# A fitted model's guesses (not simulated directly)

Task: estimate the ML-DFT-r2SCAN result for the (110) face of Sr(BrO₃)₂ (strontium bromate) [#43].
Answer: surface energy 0.31 J/m²

Q: What does ML-DFT-r2SCAN give for CuNiCo₄S₈(111) [#216]?
A: The surface energy is 1.00 J/m².

Q: What does ML-DFT-r2SCAN give for the (210) surface of AgNi3 [P-4m2]?
A: The surface energy is 1.62 J/m².

Q: What does ML-DFT-r2SCAN give for Ni₈Zn₂N₃(312) [#107]?
A: The surface energy is 1.53 J/m².

Task: estimate the ML-r2SCAN+rVV10 result for Ba₂AgP(210) [#225].
Answer: surface energy 0.66 J/m²

Task: estimate the ML-DFT-r2SCAN result for CoPtGa(100) [#74].
Answer: surface energy 1.50 J/m²

Task: estimate the ML-r2SCAN+rVV10 result for ScMoSbO₆(11-2) [#7].
Answer: surface energy 1.19 J/m²

Q: What does ML-r2SCAN+rVV10 give for the (001) surface of RbSr2F5 [Cm]?
A: The surface energy is 0.45 J/m².